ML-DFT (r2SCAN) predicts that Pt4Mg3Ge4 [Immm] has a bulk modulus K of 123 GPa.

ML-DFT (r2SCAN) predicts that a dilute Ge solute in Sn [I41/amd] has a heat of solution ΔH_sol from the pure element of 0.5 eV.

ML-DFT (r2SCAN) predicts that a neutral N vacancy in Li2B5C2N3 [C2] (N-rich) has an E_f of 6.9 eV.

ML-r²SCAN+U predicts that V6SnO12 [I4/m] (remark: without LO-TO splitting) has a highest-frequency Γ mode without LO–TO splitting of 733 cm⁻¹.

ML-hybrid DFT (HSE06) gives BaCaU4Pa4O20 [I4/mmm] an estimated band gap Eg of 1.5 eV.

ML-DFT (r2SCAN) gives Cd3NaCsO4 [Cm] an effective hole mass of 3.0 m_0.

ML-DFT (r2SCAN) predicts that AuMoGa2Zr6 [P4/mbm] has a bulk modulus K of 125 GPa.

ML-DFT (r2SCAN) predicts that a dilute V impurity in fcc Au has a heat of solution ΔH_sol from the pure element of -0.3 eV.

ML-hybrid DFT (HSE06) gives a phosphorus monovacancy in Cd2Si2AsP3 [C2] (remark: further charges may be stable) a transition level ε(0/+1) measured from the VBM of 0.8 eV.

ML-hybrid DFT (HSE06) gives Ca2LiICl4 [P-1] an estimated band gap Eg of 5.7 eV.

ML-DFT (r2SCAN) gives YPdGe [P-62m] a room-temperature resistivity of 47 μΩ-cm.

ML-r²SCAN+rVV10 with HSE06 band edges predicts that Fe(110) on Zr-ended SrZrO3(101) (orthorhombic perovskite structure) has an n-type SBH of 1.8 eV.